Estimates, from a fitted model

ML-estimated lattice thermal conductivity [W/(m K)]
SmGeCu is 5.6
Ce₂PCo₂ is 6.0
As0.96P0.04 is 3.82
CeIn8Pd3 is 1.39
SnZnSe₂ is 1.46
Sn₀.₉₅Ge₀.₀₅Se is 0.77
Mg₃Ge₂As₄ is 3.58
CuAlSc is 7.1